Machine-learning estimates, not calculations

Calculations on P63/mmc Zn(0001) on Pn-3m Ag2O(100) with ML-predicted r²SCAN+rVV10 (remark: this method failed a lab check: work of separation) yield a work of separation of 2.1 J/m². With ML-predicted r²SCAN+rVV10, we obtain for R-3m PdCoO2(01-15) on P4/nmm InBi(001) a work of separation of 1.7 J/m². Calculations on Fm-3m Cu(111) on P21/m MoTe2(001) with ML-predicted r²SCAN+rVV10 yield a work of separation of 1.2 J/m². With ML-predicted r²SCAN+rVV10, we obtain for Im-3m Nb(110) on P42/mnm RuO2(100) a work of separation of 5 J/m².